Rough figures, taken from calculations and perturbed at random

approximate HSE predicts that a pair made of W at the Hf position and C at the O position in ordered Hf₀.₅Zr₀.₅O₂ in Pc (alloy in an ordered configuration) (remark: some electrons of C_O–W_Hf(-4) may be the host's own; some electrons of C_O–W_Hf(-5) may be the host's own) has a transition level above valence band (-4/-5) of 5.63 eV.
approximate HSE gives a pair made of interstitial O and interstitial O in alpha-Al₂O₃ a transition level above valence band (0/-2) of 4.17 eV.
approximate HSE predicts that F on C's site next to P on Si's site in 4H-SiC in P63mc has a transition level above valence band (+1/0) of 2.56 eV.